Values estimated by a neural network (not first-principles results).

rhombohedral ZnBe3MnN4 (zinc beryllium manganese nitride) in R3m | ML-DFT-r2SCAN | shear modulus: 115 GPa
monoclinic RbTaCl6 (rubidium tantalum chloride) in C2/c | ML-r2SCAN+rVV10 | hole mass: 5 m_e
ZnGeP2 (110) on Si2N2O (100) | ML-r2SCAN+rVV10 (remark: this method failed a lab check) | work of separation: 2.1 J/m²
RuAl (110)/Nb2O5 (110) interface | ML-r2SCAN+rVV10 with HSE06 band edges | electron barrier: 0.8 eV